Rough figures, taken from calculations and perturbed at random

monoclinic ZrO2, single H interstitial directly beside the O monovacancy
functional: approximate HSE06
remark: the atom fills the vacancy
E(0/-1) − E_VBM: 4.93 eV

θ-Al2O3, V_Al vacancy next to an extra, interstitial H atom
functional: approximate HSE06
transition level for 0/-1 relative to the VBM: 1.24 eV

3C-SiC, O at a C site paired with a missing C atom
functional: approximate HSE06
thermodynamic charge transition level (+3/+2) from the valence band: 0.3 eV

baddeleyite-type HfO2, Nb on Hf's site next to a vacancy of O
functional: approximate HSE06
ε(-2/-3) referenced to the valence band edge: 5.63 eV

InGaZnO4 (space group P2/m), Zn_Ga-Zn_Ga complex, an ordered alloy
functional: approximate HSE06
transition level for 0/-1 relative to the VBM: 0.72 eV

wurtzite AlN, Mg on Al's site next to Zn on Al's site
functional: approximate HSE06
E(-1/-2) − E_VBM: 1.42 eV

wurtzite GaN (space group P63mc), complex of manganese in place of one gallium atom and an extra, interstitial fluorine atom
functional: approximate HSE06
remark: Mn_Ga–F_i can rearrange into a lower defect
+1/0 thermodynamic level (from VBM): -0.24 eV

β-Ga2O3, Ti on Ga's site next to Zr on Ga's site
functional: approximate HSE06
transition level above valence band (+2/+1): 3.09 eV

MgO (space group Fm-3m), Ga_Mg-Li_Mg pair
functional: approximate HSE06
transition level above valence band (0/-2): 6.45 eV

cubic Sc2O3 (space group Ia-3), Mg_Sc-V_Sc pair
functional: approximate HSE06
remark: Mg_Sc–v_Sc(+2) can rearrange into a lower defect; the host may rearrange around Mg_Sc–v_Sc(+2); Mg_Sc–v_Sc(+1) can rearrange into a lower defect; the host may rearrange around Mg_Sc–v_Sc(+1)
(+2/+1) level measured from the valence band maximum: 0.65 eV

sinoite (Si2N2O), C substituting for N
functional: approximate HSE06
ε(0/-1) − E_V: 1.91 eV

bixbyite In2O3, substitutional Hf on the In sublattice next to a vacant In site
functional: approximate HSE06
remark: the host may rearrange around Hf_In–v_In(+1)
position of the +1/-2 level above the VBM: 2 eV